Machine-learning estimates for known or invented materials

Calculations on single-layer SnS2 in contact with Al(111) with ML-r2SCAN+rVV10 yield a unrelaxed work of separation of 6.66 J/m².
With ML-r2SCAN meta-GGA, we obtain for Sc4IrCu3 (No. 123) a bulk modulus of 112 GPa.
Calculations on AgPt (I41/amd) with ML-r2SCAN meta-GGA yield a plasma frequency of 5.90 eV.
With ML-HSE06 hybrid DFT, we obtain for AgZn2AlSe4(101) surface (No. 121) (from the bulk band edges) an ionization energy of 6.25 eV.
With ML-r2SCAN+rVV10 with HSE06 band edges, we obtain for single-layer α-In2Se3 (octahedral In down) in contact with W(111) (remark: this method failed a lab check) an electron barrier of -0.12 eV.
Calculations on YCu2Au4Al (No. 166) with ML-r2SCAN meta-GGA yield a plasma frequency of 5.64 eV.
With ML-r2SCAN+rVV10, we obtain for amorphous Mo68W32 oxide (remark: a learned potential made the glass) a formation energy of -2.19 eV/atom.
Calculations on Fm-3m PbS(110) on Fm-3m K2Pt(110) with ML-r2SCAN+rVV10 with HSE06 band edges yield a valence offset (film less substrate) of 0.75 eV.
Calculations on P213 ZrOS(100) on Cmcm SrCu4Se3(011) with ML-r2SCAN+rVV10 with HSE06 band edges yield a valence offset (film less substrate) of -1.86 eV.
With ML-r2SCAN meta-GGA, we obtain for ReAl in contact with HfO2 (remark: a learned potential made the glass; this method failed a lab check) an effective work function of 3.65 eV.
Calculations on antifluorite Na2O(110)/cubic PbSe(100) with ML-r2SCAN+rVV10 (remark: this method failed a lab check) yield a work of separation of 0.74 J/m².
Calculations on Ta(110) on Ga2O3(100) (β-gallia structure) with ML-r2SCAN+rVV10 with HSE06 band edges yield an electron barrier of 0.18 eV.
With ML-r2SCAN+U, we obtain for a neutral Ba vacancy in Ba2SiO4 (No. 139) (Ba-rich) a defect formation energy of 8.28 eV.
Calculations on Zr20Si13(001) surface (No. 10) with an ML model of the study of adsorption in HSE06 (starting from r2SCAN's structures) yield an adsorption energy of Cl by HSE06 of -3.03 eV.
Calculations on Sr2AlTaO6(101) surface (No. 87) (from the bulk band edges) with ML-HSE06 hybrid DFT yield an ionization energy of 5.50 eV.
With ML-r2SCAN with HSE06 band edges, we obtain for Lu incorporated on the Mo sublattice in ErMoO4Cl (No. 12) (remark: further charges may be stable; 4f levels left out) a transition level above valence band (0/-1) of 1.42 eV.
With ML-r2SCAN on a learned potential's paths, we obtain for N vacancy hopping in Np4CN3 (No. 221) (path: the easiest) a migration barrier of 2.31 eV.
Calculations on AgZn2GaS4 (I-42m) with ML-r2SCAN meta-GGA yield a static permittivity of 8.8.
With ML-r2SCAN meta-GGA, we obtain for BaCaInAgF8 (No. 149) a mean electron mass of 0.64 m_e.
Calculations on NaSrCoH6 (No. 216) with ML-r2SCAN meta-GGA yield an electronic permittivity by r2SCAN of 3.60.
With ML-r2SCAN meta-GGA, we obtain for a dilute Ga impurity in fcc Cu a heat of solution from its element of -0.45 eV.
With ML-r2SCAN meta-GGA, we obtain for CeZr2O6 (No. 2) an energy of formation of -3.70 eV/atom.
With ML-r2SCAN meta-GGA, we obtain for Sc3Hf4N7 (No. 146) an energy of formation of -2.08 eV/atom.
With ML-r2SCANh, we obtain for YPaS4 (R-3m) (remark: without LO-TO splitting) a top optical phonon of 316 cm-1.
With ML-HSE06 + spin-orbit coupling, we obtain for the interface of Cd0.5Zn0.5S with Al0.625In0.375P, coherently strained to (001)-oriented GaAs (remark: this method failed a lab check) an electron barrier from the first layer into the second of 0.37 eV.
Calculations on Bi(0001) on a B-terminated aluminium diboride-structured YB2(0001) substrate with ML-r2SCAN+rVV10 (remark: this method failed a lab check) yield a work of separation of 1.56 J/m².
Calculations on P63/mcm Sc5Si3(10-10) on Ia-3 Gd2O3(110) with ML-r2SCAN+rVV10 with HSE06 band edges (remark: this method failed a lab check; 4f levels left out) yield an electron barrier of 0.86 eV.
Calculations on CoBeSi (No. 62) with ML-r2SCAN meta-GGA yield a shear modulus of 97 GPa.
With ML-r2SCAN+U+rVV10, we obtain for K3Co2I2Cl5 (No. 139) a hole mass of 1.72 m_e.
With ML-HSE06 with spin-orbit coupling where it matters, averaged at 300 K, over all directions, we obtain for Ra2HgTe3 (No. 62) a mean hole mass in HSE06 of 0.70 mₑ.
Calculations on Tb2MgIn6 (No. 164) with ML-r2SCAN meta-GGA yield a plasma frequency of 4.10 eV.
With ML-r2SCAN+rVV10, we obtain for the (201) surface of Sc2Au2Fe (P4/mbm) a surface energy of 1.47 J/m2.